Properties predicted by machine learning for materials that may not exist.

[ML-r2SCAN+rVV10 and r2SCAN] Ag2SnSe2O (Cmc2_1, orthorhombic): largest piezoelectric energy harvesting (PEH) figure of merit = 1.52 GPa
[ML-DFT (r2SCAN)] ScOsGa (F-43m): largest piezoelectric energy harvesting (PEH) figure of merit = 1.40 GPa
[ML-r2SCAN+U+rVV10 and HSE06] NiMnO3 (R3c): largest piezoelectric energy harvesting (PEH) figure of merit = 2.03 GPa
[ML-r2SCAN+rVV10 and r2SCAN] ordered CaSnAs0.5P1.5 (C2, monoclinic): largest piezoelectric energy harvesting (PEH) figure of merit = 12.50 GPa